Machine-learning estimates (not calculations).

We ran ML-r²SCAN on the La-Mg-Ir-Au compound La<sub>2</sub>Mg<sub>4</sub>IrAu (space group P4mm) and found that its bulk-to-shear modulus ratio is 2.7.

When Ti6SiSnN2 (space group Cmcm) is calculated with ML-r²SCAN, the bulk-to-shear modulus ratio is 1.9.

We ran ML-r²SCAN on Sr2SnPd4As3 (space group P2/m) and found that its bulk-to-shear modulus ratio is 3.3.

When the La-Rh-In compound La<sub>2</sub>Rh<sub>2</sub>In (space group P4/mbm) is calculated with ML-r²SCAN, the bulk-to-shear modulus ratio is 3.4.

When Gd<sub>18</sub>Hf<sub>3</sub>Bi<sub>6</sub>C<sub>3</sub>N<sub>4</sub> (space group P3m1) is calculated with ML-r2SCAN+rVV10, the bulk-to-shear modulus ratio is 1.7.

We ran ML-r2SCAN+rVV10 on the Ca-Ag-Au compound Ca<sub>8</sub>AgAu<sub>3</sub> (space group R-3m) and found that its bulk-to-shear modulus ratio is 2.8.

We ran ML-r2SCAN+rVV10 on C<sub>14</sub>H<sub>9</sub>ClN<sub>2</sub> (space group P2<sub>1</sub>) and found that its bulk-to-shear modulus ratio is 2.4.

When the La-Sc-Au-Ga compound La<sub>2</sub>ScAu<sub>3</sub>Ga<sub>4</sub> (space group P-4m2) is calculated with ML-r²SCAN, the bulk-to-shear modulus ratio is 2.5.

We ran ML-r²SCAN on CaRu2Al2B (space group P4/mmm) and found that its bulk-to-shear modulus ratio is 1.5.

We ran ML-r²SCAN on Hf<sub>4</sub>Mn<sub>7</sub>Bi<sub>2</sub>B<sub>4</sub>C (space group R-3m) and found that its bulk-to-shear modulus ratio is 1.4.

We ran ML-r²SCAN on Sc4S3 (space group C2/m) and found that its bulk-to-shear modulus ratio is 1.8.

When TiAs2S6 (space group Fdd2) is calculated with ML-r2SCAN+rVV10, the bulk-to-shear modulus ratio is 1.9.

We ran ML-r²SCAN on U<sub>5</sub>Ge (uranium germanide) (space group Cmmm) and found that its bulk-to-shear modulus ratio is 1.6.

We ran ML-r²SCAN on Mg<sub>2</sub>Al<sub>3</sub>Zn<sub>8</sub>Ag<sub>6</sub>Pd<sub>3</sub> (space group Pmm2) and found that its bulk-to-shear modulus ratio is 3.1.

When Y4Pd3Sn (space group P4/mmm) is calculated with ML-r²SCAN, the bulk-to-shear modulus ratio is 2.9.

We ran ML-r2SCAN+rVV10 on the Li-Rh-Zr compound Li<sub>6</sub>RhZr (space group Amm2) and found that its bulk-to-shear modulus ratio is 2.0.

When the Sc-Hf-Pd-Al compound ScHf<sub>2</sub>Pd<sub>4</sub>Al (space group P-31m) is calculated with ML-r²SCAN, the bulk-to-shear modulus ratio is 3.5.

When LaOAuPt5 (space group Imm2) is calculated with ML-r²SCAN, the bulk-to-shear modulus ratio is 3.5.

We ran ML-r²SCAN on La8As3P3S (space group R-3m) and found that its bulk-to-shear modulus ratio is 1.7.

When YRu<sub>2</sub>RhB<sub>2</sub> (yttrium ruthenium rhodium boride) (space group Cmmm) is calculated with ML-r²SCAN, the bulk-to-shear modulus ratio is 2.0.

When Ta4Ru5C (space group P4/mmm) is calculated with ML-r²SCAN, the bulk-to-shear modulus ratio is 2.7.

We ran ML-r²SCAN on the In-Ni-Fe compound In<sub>5</sub>NiFe<sub>4</sub> (space group P4/mmm) and found that its bulk-to-shear modulus ratio is 2.3.

When Ba2ZnRh7 (space group P-4m2) is calculated with ML-r²SCAN, the bulk-to-shear modulus ratio is 2.9.

We ran ML-r²SCAN on Hf<sub>5</sub>Pd<sub>3</sub>Te (hafnium palladium telluride) (space group P6<sub>3</sub>/mcm) and found that its bulk-to-shear modulus ratio is 3.2.

We ran ML-r²SCAN on Ti<sub>4</sub>Rh<sub>7</sub>Si<sub>6</sub> (titanium rhodium silicide) (space group Im-3m) and found that its bulk-to-shear modulus ratio is 2.0.

When RaTi6Nb4Pd (space group P4/mmm) is calculated with ML-r²SCAN, the bulk-to-shear modulus ratio is 2.9.

We ran ML-r²SCAN on the Zn-Co-Mo-W compound Zn<sub>3</sub>Co<sub>15</sub>Mo<sub>3</sub>W (space group Cmcm) and found that its bulk-to-shear modulus ratio is 2.2.

We ran ML-r²SCAN on the Zr-Mn-Sn compound Zr<sub>6</sub>MnSn<sub>2</sub> (space group P-62m) and found that its bulk-to-shear modulus ratio is 2.0.

When the Hf-Ti-Zn-Ni compound HfTi<sub>3</sub>Zn<sub>4</sub>Ni<sub>5</sub> (space group P4/mmm) is calculated with ML-r²SCAN, the bulk-to-shear modulus ratio is 3.0.

When La<sub>8</sub>Zn<sub>2</sub>As (lanthanum zinc arsenide) (space group C2/m) is calculated with ML-r²SCAN, the bulk-to-shear modulus ratio is 2.6.

When BaAg2HfF8 (space group Pmmm) is calculated with ML-r²SCAN, the bulk-to-shear modulus ratio is 3.4.

We ran ML-r2SCAN+rVV10 on Na<sub>2</sub>TlYBr<sub>6</sub> (sodium thallium yttrium bromide) (space group R3) and found that its bulk-to-shear modulus ratio is 2.4.